Rough figures, taken from calculations and perturbed at random.

The approximate HSE06 number for the barrier to migration along the (0 0 1) plane of Na migration by the interstitial mechanism in SiC (P63mc, 4H, charge +1) is 2.67 eV.
For the barrier to migration along the (0 0 1) plane for vacancy-mediated calcium diffusion on the zinc sublattice in wurtzite zinc monoxide (P63mc, -2 charge state), the approximate HSE06 value is about 1.1 eV.
For Cl_i diffusion in zircon-type ZrSiO4 (I41/amd, -1 charge state) (remark: In r2SCAN a form with the displaced host atom further from the guest, or the host further rearranged, lies up to 0.5 eV below the lowest compact form), the ΔEm ([0 0 1] direction) expected from approximate HSE06 is 0.44 eV.
Approximate r²SCAN 3D migration barrier for La migration by the interstitial mechanism in ZnS (F-43m, zinc-blende, charge +3): 1.65 eV.
Modelling vacancy-mediated gallium diffusion on the niobium sublattice in bcc columbium (Im-3m) with approximate r²SCAN, one finds that the 3D migration barrier is about 0.73 eV.
For the 3D migration barrier of Co_i diffusion in 3C-carborundum (F-43m, +1 charge state, unpaired electrons: 2), approximate r²SCAN yields about 2.48 eV.
For the barrier to migration along the (1 0 0) plane of Ni_i diffusion in monoclinic hafnium(IV) oxide (P21/c, +2 charge state) (remark: At the highest saddle the closed shell isn't the lowest electronic state; If the spin changes on the way, to 2 unpaired electrons, the barrier in r2SCAN could be as low as 3.27 eV; If the spin changes on the way, to 2 unpaired electrons, the barrier in HSE06 could be as low as 3.10 eV), approximate HSE06 yields 3.40 eV.
Approximate r²SCAN predicts the ΔEm ([0 1 0] direction) for F_i diffusion in β-gallium sesquioxide (C2/m, -1 charge state) to be about 0.7 eV.
